1. Hg0.375Cd0.0625Mg0.5625S/Al0.6875Ga0.3125As0.3125Sb0.6875 on GaSb(001): ML-HSE06 with spin–orbit coupling (remark: this method failed a lab check) CBO (Al0.6875Ga0.3125As0.3125Sb0.6875 relative to Hg0.375Cd0.0625Mg0.5625S) 0.94 eV
2. amorphous Al0.8Ta0.2O1.7 on GaN: ML-r²SCAN with hybrid band edges (remark: a learned potential made the glass; this method failed a lab check) conduction band offset (Al0.8Ta0.2O1.7 minus GaN) 2.39 eV
3. Sr4CaGe3 in I4/mcm, (100) face: ML-RPBE DFT-RPBE adsorption energy E_ads of H -0.50 eV
4. melt-quenched amorphous In0.64Ge0.2Sn0.16O1.68: ML-r²SCAN+rVV10 (remark: a learned potential made the glass) Young's modulus E 104 GPa
5. Mn2FeIn5 in C2/c: ML-DFT-r2SCAN predicted Eg 0.00 eV
6. RbLiNp2Se4 in Cmcm: ML-DFT-r2SCAN electron effective mass 0.52 m₀
7. Zn2PdBr6 in C2/m, (51-1) face, from the bulk band edges: ML-DFT-HSE06 IP 7.23 eV
8. amorphous Si48B29P23 oxide: ML-r²SCAN with HSE06's shift (remark: a learned potential made the glass; this method failed a lab check) predicted band gap energy by the Tauc method 7.85 eV